The following values are all machine-learning estimates of the named functional's results, rather than calculations or measurements. Some random noise has been added.

Checked the ML-estimated r2SCAN interfacial dopant segregation energy for an interstitial Sc atom at the interface of TiC (rock salt) on Si(111) (remark: an idealized interface) and got -2.39 eV.
ML-estimated r2SCAN dopant segregation energy (positive if the dopant prefers the semiconductor interior to every interface site) for interstitial Sc at the interface of Ni5Ga3 (relaxed from COD 1523251) on Si(001) (remark: an idealized interface): about -2.6 eV.
When Be at a site normally held by Si located at the Si(001)/La2Ni3 boundary (remark: an idealized interface) is treated with ML-estimated r2SCAN, the segregation energy (final minus initial energy as the dopant leaves the semiconductor interior for the best interface site) is about -1.66 eV.
Going by ML-estimated r2SCAN+rVV10, the impurity-modified work of separation for the Pb(001)/Al-ended Ti2AlN(0001) (211 MAX structure) interface after the addition of N at 11.9 atoms per nm² (remark: this method has passed no lab check, and failed one on pairs that react) should be about 1.0 J/m2.
The table lists the ML-estimated HSE06 trap binding energy (last interstitial only, all species neutral, positive if trapped) for the Li interstitial bound to the vacancy-centred BiV cluster in germanium as 1.6 eV.
The ML-estimated HSE06 functional places the pairwise binding energy for Se at a site normally held by Si and the Hf interstitial side by side in silicon (remark: all defects neutral) at about 1.1 eV.
Turning to the nearest-neighbour configuration of Pt on the Ge sublattice and Ti substituting for Ge in germanium, the ML-estimated HSE06 pair dissociation energy (energy needed to split the neutral pair into isolated neutral defects) amounts to about 0.92 eV.
In the ML-estimated r2SCAN+rVV10 description of the W(110)/SrMoO3(110) (cubic perovskite structure) stack with 9.0e14 B atoms per square centimetre between the layers (remark: this method has passed no lab check, and failed one on pairs that react), the interfacial work of separation (both surfaces relaxed, impurity retained by the one that binds it more strongly) is 2.7 J/m2.
Within the ML-estimated HSE06 approximation, the complex binding energy (sum of the two neutral formation energies minus that of the neutral pair) for a pair of adjacent defects in ZnS comprising Y at a site normally held by Zn and Re occupying one Zn site takes the value 1.2 eV.
